Estimated by a model fitted to DFT

Task: estimate the ML-predicted HSE06 result for Ge on C's site next to vanadium (V, which isn't a vacancy) on Si's site in 4H-SiC (space group P63mc).
Answer: association energy (positive if bound) for Fermi level at the valence band maximum 0.58 eV

Q: What does ML-HSE06 give for Hᵢ–In_Zr in m-zirconium(IV) oxide?
A: The association energy (positive if bound) for Fermi level at the host's own trapped hole's level is 0.01 eV.

Q: What does ML-HSE06 give for interstitial vanadium complexed with a S atom occupying an O lattice site in monoclinic hafnium(IV) oxide?
A: The association energy (positive if bound) for (S_O–vanadiumᵢ)••••••• formed from S_O•••• + vanadiumᵢ••• is -1.95 eV.

Q: What does estimated HSE06 give for Kᵢ–Re_Si in α-quartz silicon(IV) oxide?
A: The association energy (positive if bound) for (Re_Si–Kᵢ)•••• formed from Re_Si••• + Kᵢ• is -1.87 eV.

Task: estimate the ML-estimated HSE06 result for Nᵢ–Sc_Ga in α-gallium mononitride (remark: shallow levels aren't counted).
Answer: (0/−) level relative to the valence band maximum 2.44 eV

Task: estimate the estimated HSE06 result for Niᵢ–V_Si in diamond cubic elemental silicon (space group Fd-3m).
Answer: association energy (positive if bound) for (V_Si–Niᵢ)× formed from V_Si× + Niᵢ× 1.33 eV

Task: estimate the estimated HSE06 result for Oᵢ–Cl_O in corundum (aluminum(III) oxide).
Answer: association energy (positive if bound) for Fermi level in the middle of the gap 1.16 eV

Q: What does ML-r²SCAN give for Clᵢ diffusion in hexagonal lanthanum sesquioxide (charge state +1)?
A: The migration barrier is 1.2 eV.

Q: What does ML-predicted HSE06 give for interstitial H next to interstitial K in Cu2O (space group Pn-3m) (remark: shallow levels aren't counted)?
A: The (2+/+) level relative to the valence band maximum is 0.29 eV.

Task: estimate the ML-estimated HSE06 result for Zn_O–In_Ga in indium gallium zinc oxide (InGaZnO₄) (space group P2/m) (an ordered alloy).
Answer: association energy (positive if bound) for (In_Ga–Zn_O)′ formed from In_Ga× + Zn_O′ 0.41 eV

Q: What does surrogate HSE06 give for Y_Zr–N_O in ordered Hf₀.₅Zr₀.₅O₂ (space group Pc) (an ordered alloy)?
A: The association energy (positive if bound) for (N_O–Y_Zr)•••• formed from N_O••••• + Y_Zr′ is 0.92 eV.

Task: estimate the ML-predicted HSE06 result for Crᵢ–O_C in diamond (carbon).
Answer: association energy (positive if bound) for (O_C–Crᵢ)× formed from O_C× + Crᵢ× 5.52 eV

Q: What does ML-estimated HSE06 give for Ba on Be's site next to Mo on Be's site in wurtzite BeO (space group P63mc)?
A: The association energy (positive if bound) for neutral defects is 0.41 eV.

Q: What does estimated HSE06 give for O_Ge–N_Ge in diamond-cubic germanium (space group Fd-3m)?
A: The association energy (positive if bound) for Fermi level at the valence band maximum is 2 eV.